# Values estimated by a neural network for real and hypothetical materials

Q: What does ML-r²SCAN+rVV10 with HSE06 band edges give for a Pt(111)/AlSb(100) stack, lattice match 2 (remark: this method failed a lab check)?
A: The electron barrier is 1.2 eV.

Task: estimate the ML-r²SCAN+rVV10 with HSE06 band edges result for P63/mmc Co(0001) on Pnnm FeAs2(101) (remark: this method failed a lab check).
Answer: electron barrier 0.7 eV

Q: What does ML-r²SCAN+rVV10 with HSE06 band edges give for a W₂C(010)/InSe(0001) (P6₃/mmc) stack (remark: this method failed a lab check)?
A: The electron barrier is 0.4 eV.

Task: estimate the ML-r²SCAN+rVV10 with HSE06 band edges result for a WSi₂(001)/InN(112̄0) stack, lattice match 3 (remark: this method failed a lab check).
Answer: electron barrier -0.9 eV

Task: estimate the ML-r²SCAN+rVV10 with HSE06 band edges result for a PtCoO₂(0001)/CdF₂(110) stack, lattice match 2 (remark: this method failed a lab check).
Answer: electron barrier 0.3 eV

Q: What does ML-r²SCAN+rVV10 with HSE06 band edges give for Pmmn CuTe(001) on I4/mmm La2O2Te(103) (remark: this method failed a lab check)?
A: The electron barrier is 2.5 eV.

Task: estimate the ML-r²SCAN+rVV10 with HSE06 band edges result for a NbP(103)/Bi₂SiO₅(110) stack (remark: this method failed a lab check).
Answer: electron barrier 1.2 eV

Q: What does ML-r²SCAN+rVV10 with HSE06 band edges give for a Ca(100)/Ba₃In₂O₆(001) stack (remark: this method failed a lab check)?
A: The electron barrier is -0.5 eV.